Predictions of a model fitted to DFT (not first-principles results)

Compound & Space group & Case & Functional & Remark & Result \\
\hline
Zn2TeS & Cm & point defect S_Zn, at the defect's most favorable μ limit & ML-r²SCAN+rVV10 with HSE06 band edges & further charges may be stable & formation energy ΔEf with the Fermi level at the center of the bandgap 2.76 eV \\
Ti5SiSb3 & P63/mcm & - & ML-PBEsol with spin–orbit coupling & - & resistivity ρ at 300 K 67 μΩ-cm \\
Sr2InOsO6 & P21/c & at a temperature of 300 K & ML-r²SCAN & - & lattice thermal conductivity without isotope scattering 4.1 W/(m·K) \\
cubic SrF2(111)/orthorhombic GeSe(001) & - & - & ML-r²SCAN+rVV10 & this method failed a lab check & interfacial work of separation 0.25 J/m2 \\
Ag2BeGeSe4 & I-4 & point defect F_Se & ML-r²SCAN with HSE06 band edges & further charges may be stable & transition level ε(+/0) measured from the VBM 0.63 eV \\
Li2Y3Pt3 & P63/mcm & (0001) surface & ML-r²SCAN & - & WF 3.03 eV \\
Rb3Na16LiF20 & P3m1 & - & ML-r²SCAN+U and HSE06 & - & static εr 6.27 \\
TiRu on ZnO(000-1) & - & - & ML-r²SCAN & - & interfacial energy γ -0.99 J/m2 \\